Approximate values: calculated results with some random noise added.

The approximate r2SCAN+rVV10 with HSE06 band edges data give the hole Schottky barrier for Fm-3m CoSi2(110) on I-42d AgInS2(101) (remark: this method failed a lab check: a barrier's change between two metals on one substrate) as 0.94 eV.
Q: What is the approximate DFT-r2SCAN binding energy between a solute atom and a vacancy (positive if favourable) for diffusion of Ti-site Ni via Ti vacancies in titanium (Ti) (P63/mmc, #194, hcp)? A: about 0.11 eV.
Here the ΔEm for 3D migration for diffusion of Ga-site Hf via Ga vacancies in gallium arsenide (GaAs) (F-43m, #216, zinc-blende, q = -2) is given by approximate DFT-HSE06 as about 1.67 eV.
Using approximate HSE06 + spin-orbit coupling, we find that the CBO (CdS0.625Se0.1875Te0.1875 − CdS0.875Se0.125) for CdS0.875Se0.125/CdS0.625Se0.1875Te0.1875 on InP(001) is about 0.32 eV.
Q: What is the approximate r2SCAN+rVV10 with HSE06 band edges VBO (InOBr − CaI2) for CaI2/InOBr bilayer (remark: this method failed a lab check: barrier for holes)? A: about -0.84 eV.
Next is As-doped a-Ni0.50(Si,Ge)0.50/Si0.5Ge0.5 contact sample 4 (dopant on Si site 2, plane 5, coordination: 3 Ge + 1 Si), where approximate HSE06 + spin-orbit coupling puts the bulk-to-site segregation energy at -0.9 eV.
With the approximate r2SCAN+rVV10 with HSE06 band edges functional, the VBO (Cu2HgSiS4 − ZnGeN2) for a film of Cu2HgSiS4(110) on ZnGeN2(100) works out to about 1.27 eV.
In this work, the metastable trap depth Ec − Et (5+/4+) for a defect pair of a F dopant on an O site and a S dopant on an O site (F_{O}–S_{O}) in monoclinic hafnia (P21/c, #14) (remark: F_O–S_O(+5) may not be converged; a level of F_O–S_O may be missing) at the approximate DFT-HSE06 level is 3.78 eV.
The approximate HSE06 + spin-orbit coupling bulk-to-site segregation energy for the S-for-Ge substitution at plane 2, site 3 (2 Ge + 2 Si coordination) in wide sample 1 of the a-Ti0.50(Si,Ge)0.50-on-Si0.5Ge0.5 contact is about -2.3 eV.
Q: What is the approximate DFT-r2SCAN binding energy between a solute atom and a vacancy (positive if favourable) for diffusion of Pt-site Ru via Pt vacancies in platinum (Pt) (Fm-3m, #225, fcc) (remark: The final single points moved r2SCAN's barrier by -0.27 eV, so it depends on the k-points, or on which electronic state a run finds)? A: about 0.06 eV.
Method: approximate DFT-r2SCAN; property: metastable acceptor ionization energy (0/1-); structure: a defect pair of a N dopant on an O site and a Sc dopant on a Hf site (N_{O}–Sc_{Hf}) in ordered Hf0.5Zr0.5O2 (Pc, #7, ordered arrangement of the alloy atoms); value: 1.61 eV.
Note on In2Se3-tet/PtSSe bilayer: CBO (In2Se3-tet − PtSSe) with approximate r2SCAN+rVV10 with HSE06 band edges is about 0.3 eV.
For a boron–nitrogen divacancy (V_{B}–V_{N}) in h-boron nitride (P63/mmc, #194) (remark: the host may rearrange around v_B–v_N(+2); the host may rearrange around v_B–v_N(+1)), we find the approximate DFT-r2SCAN trap level Et − Ev (2+/1+) to be about -0.2 eV.
Result for a defect pair of substitutional C and substitutional N (C_{Ge}–N_{Ge}) in germanium-I, approximate DFT-HSE06 level, binding energy for neutral pair from neutral constituents (energy cost of separating the pair): -0.01 eV.
The approximate DFT-r2SCAN functional places the segregation energy at the most favourable site for titanium containing dissolved bismuth at 450 kelvin at -0.70 eV.
Turning to a defect pair of a Li dopant on a Ga site and a S dopant on an O site (Li_{Ga}–S_{O}) in beta-gallium(III) oxide, the approximate DFT-HSE06 metastable trap depth Ec − Et (3+/2+) amounts to 2.45 eV.
Within the approximate r2SCAN+rVV10 with HSE06 band edges approximation, the electron Schottky barrier for the monolayer Bi2Se3/MoSi2(110) interface (remark: the sheet didn't stay whole; this method failed a lab check: a barrier's change between two contacts, against spectra) takes the value -0.4 eV.
For silver containing dissolved antimony at 600 kelvin, the segregation energy at the most favourable site at the approximate DFT-r2SCAN level of theory is about -0.5 eV.
